Output of a DFT surrogate for real and hypothetical materials:

[ML-r2SCAN with HSE06 band edges] ScNi2Ga on 3C-SiC(001) (remark: this method failed a lab check): n-type SBH = 0.42 eV
[ML-r2SCAN+rVV10 with HSE06 band edges] TiIr₃ (110) on a CeO₂ (111) substrate (remark: this method failed a lab check): n-type SBH = 0.78 eV
[ML-r2SCAN] H-terminated diamond (111)/Ru interface: interfacial energy per unit area (γ_int) = 2.09 J m-2
[ML-QSGW] ordered Cu₂Cd₀.₅Zn₀.₅CoS₄ in P2, no. 3: estimated band-gap energy = 1.27 eV
[ML-r2SCAN+rVV10] Rb2Pb2USe6 in C2/m, Pb and Rb on each other's sites, charge: 0: formation energy of a close antisite pair = 0.51 eV
[ML-r2SCAN with HSE06 band edges] InAlAs₂ (001)/Sr₅Si₃ interface (remark: this method failed a lab check): n-type SBH = 0.39 eV
[ML-HSE06+SOC] In₀.₉₃₇₅Al₀.₀₆₂₅As₀.₅P₀.₅–Zn₀.₂₅Mg₀.₇₅Se heterointerface on InP(001) (remark: this method failed a lab check): barrier height for electrons going from In₀.₉₃₇₅Al₀.₀₆₂₅As₀.₅P₀.₅ to Zn₀.₂₅Mg₀.₇₅Se = 0.76 eV
[ML-r2SCAN+D3] amorphous Ga21Te79 (remark: a learned potential made the glass): energy of formation (E_form) = -0.08 eV/atom
[an ML model of a dielectric-dependent hybrid+SOC] LaGaO₃–LaAlO₃ heterointerface on Na₀.₅Ag₀.₅Ta₀.₅Nb₀.₅O₃(001) (remark: this method failed a lab check): barrier height for electrons going from LaGaO₃ to LaAlO₃ = -0.19 eV
[ML-r2SCAN+U] MgGaVO₄ in P4₁22, no. 91: shear elastic modulus = 87 GPa
[an ML model of the study of adsorption in HSE06 (starting from r2SCAN's structures)] AgIn (110) surface in Pm3̄m, no. 221: OH adsorption energy (HSE06) = 0.40 eV
[ML-r2SCAN] CaZn(AsO4)(OH) in P212121: shear elastic modulus = 46.1 GPa